Estimates, from a fitted model

For each compound: ML-estimated refractive index; ML-estimated Debye temperature Θ_D [K]; ML-estimated shear modulus [GPa]; ML-estimated band-gap energy [eV]; ML-estimated volume per atom [Å³]
Ba$_{2}$Cr$_{3}$Cs$_{2}$O$_{12}$ | 1.83 230 14.3 2.59 17.9
Mg$_{0.92}$Ga$_{0.6}$Fe$_{1.4}$O$_{4}$ | 2.13 614 76 2.08 10.4
K$_{4}$NiSi$_{2}$O$_{7}$ | 1.57 404 25.2 4.39 15.6
Rb₃HoC₂O₇ | 1.61 278 20.7 5.44 16.3
AgAuO$_{2}$ | 2.86 194 21.2 1.52 14.0
NaCu$_{0.1}$Li$_{0.9}$Te | 2.29 235 15.6 2.57 25
RbCuF$_{3}$ (rubidium copper trifluoride) | 1.61 303 26.7 3.24 14.4
Ba$_{0.85}$Pb$_{0.15}$ClBr | 1.86 176 13.2 4.88 32
Rb$_{2}$Cu$_{2}$(SO$_{4}$)$_{3}$ | 1.62 305 19.7 2.85 14.0
NaHgCl$_{0.51}$F$_{2.49}$H$_{4}$O$_{2}$ | 1.55 233 11.4 4.27 11.6
AgHCO$_{3}$ | 1.77 258 13.1 4.09 11.1
BiAsF$_{8}$ | 1.50 212 13.0 5.17 14.9
MgBrF | 1.66 312 23.9 7.29 18.7
CrBa0.96Sr0.04O4 | 1.90 265 16.8 2.72 15.3
TiPb$_{2}$Te$_{2}$ClO$_{7}$F | 2.21 240 25.3 3.20 16.3
H$_{4}$CuNF$_{3}$ (No. 221) | 1.53 361 15.2 3.65 8.6
KCrCd$_{8}$Ge$_{2}$Se$_{14}$ | 2.60 179 14.5 1.65 27
NaY(CO3)2 | 1.64 453 32.2 6.34 11.7
Sb$_{2}$Te$_{1.9}$P$_{0.1}$O | 4.12 174 16.7 0.73 27
Cs$_{4}$Zn$_{3}$CrF$_{13}$ | 1.50 265 20.8 4.61 17.1
HfCuTe$_{2}$Cl$_{2}$O$_{6}$ | 2.00 251 24.0 2.61 17.0
Eu(SF6)F | 1.45 221 12.6 3.90 14.5
Im-3 SrNi3Ti3.85Mn0.15O12 | 2.46 629 107 2.06 10.2
Mg$_{2.85}$Ca$_{0.15}$N$_{2}$ | 2.26 715 80 3.09 12.3